These calculated values have been blurred a little, so none is exact.

Applied to GaP/AlAs0.5P0.5 on GaP(001), approximate HSE06 + spin-orbit coupling gives the VBO (GaP − AlAs0.5P0.5) as about 0.19 eV.
The predicted VBO (In0.0625Al0.125Ga0.8125As − GaAs) for an In0.0625Al0.125Ga0.8125As/GaAs heterostructure (substrate: GaAs(110)), using approximate HSE06 + spin-orbit coupling, is about -0.03 eV.
Approximate HSE06 + spin-orbit coupling puts the VBO (GaAs0.5625Sb0.4375 − CdS0.6875Se0.3125) for a GaAsSb (Sb fraction 0.4375)/CdSSe (Se fraction 0.3125) heterostructure (substrate: GaP0.375Sb0.625(110)) at about 1.4 eV.
With exchange and correlation described by approximate HSE06 + spin-orbit coupling, the VBO (In0.3125Al0.5625Ga0.125N − GaN) for In0.3125Al0.5625Ga0.125N/GaN on GaN(0001) (remark: this method failed a lab check: barrier for holes) is 0.1 eV.
Turning to an InP/InAlAs (In fraction 0.75) heterostructure (substrate: InAs0.125P0.875(001)), the approximate HSE06 + spin-orbit coupling VBO (InP − In0.75Al0.25As) amounts to -0.39 eV.
We report the approximate HSE06 + spin-orbit coupling VBO (In0.0625Al0.6875Ga0.25As − Al0.875Ga0.125As) for an In0.0625Al0.6875Ga0.25As/AlGaAs (Al fraction 0.875) heterostructure (substrate: GaAs(001)) as 0.2 eV.
Approximate HSE06 + spin-orbit coupling puts the VBO (AlAs0.4375Sb0.5625 − Hg0.5Zn0.5Se) for AlAs0.4375Sb0.5625/Hg0.5Zn0.5Se on InP0.9375Sb0.0625(110) at about 0.4 eV.
For a CdMgS (Cd fraction 0.0625)/HgZnS (Hg fraction 0.5) heterostructure (substrate: GaAs(110)), approximate HSE06 + spin-orbit coupling gives the VBO (Cd0.0625Mg0.9375S − Hg0.5Zn0.5S) as -1.3 eV.
Evaluating the VBO (MgSe − MgS0.8125Te0.1875) for MgSe/MgS0.8125Te0.1875 on MgSe(001) with approximate HSE06 + spin-orbit coupling gives about -0.46 eV.
Our approximate HSE06 + spin-orbit coupling estimate of the VBO (Si0.65625Ge0.34375 − Si) for a SiGe (Ge fraction 0.34375)/Si heterostructure (substrate: Si0.75Ge0.25(110)) is about 0.30 eV.
For reference, the approximate HSE06 + spin-orbit coupling VBO (Si0.03125Ge0.96875 − Si) for a SiGe (Ge fraction 0.96875)/Si heterostructure (substrate: Si(001)) is about 0.8 eV.
In this work, the VBO (YScO3 − NaNbO3) for an YScO3/NaNbO3 heterostructure (substrate: NaNbO3(001)) at the approximate dielectric-dependent hybrid + spin-orbit coupling level is 0.2 eV.
Approximate HSE06 + spin-orbit coupling predicts the VBO (InAs0.25Sb0.75 − In0.9375Ga0.0625As0.5Sb0.5) for an InAsSb (Sb fraction 0.75)/In0.9375Ga0.0625As0.5Sb0.5 heterostructure (substrate: InAs0.5Sb0.5(001)) (remark: a layer has next to no gap) to be 0.0 eV.
